Estimated by a model fitted to DFT

{"formula": "zinc-blende SiGe", "case": "nearest-neighbor pair of a nickel interstitial and boron substituting for germanium, an ordered alloy", "xc": "estimated HSE06", "binding energy (positive if they attract) (B_Ge(-1) + Ni_i(0) → B_Ge–Ni_i(-1)) [eV]": 0.18}
{"formula": "rutile TiO2", "case": "Ba on Ti's site next to Ga on Ti's site", "xc": "surrogate HSE06", "remark": "shallow levels aren't counted", "transition level above valence band (0/-1) [eV]": 0.45}